| Formula | Space group | Method | Resistivity at 300 K [μΩ cm] |
|---|---|---|---|
| Y2Mo | R-3m, rhombohedral | ML-DFT-r2SCAN | 65 |